Estimates, from a fitted model

The tabulated ML-estimated volume per atom of Rb3PrI6 is 47.2 Å^3.

// Co<sub>1.61</sub>Ni<sub>0.39</sub>Zn<sub>11</sub>: ML-estimated Young modulus is 100 GPa

Chapter 3 focuses on Fe<sub>2</sub>P<sub>2</sub>S<sub>5</sub>, with an ML-estimated formation enthalpy of -0.34 eV per atom.

Key facts about La2YSbO6
• ML-estimated zero-frequency dielectric constant: 17.3